Surrogate-model predictions for materials that may not exist (not simulated directly):

## TaMoRhPd (space group I-4m2)
ML-r2SCAN meta-GGA results
N(EF) with SOC: 0.597 per eV per atom

## Sr2IrPdIn4 (space group Amm2)
ML-r2SCAN meta-GGA results
N(EF) with SOC: 0.439 per eV per atom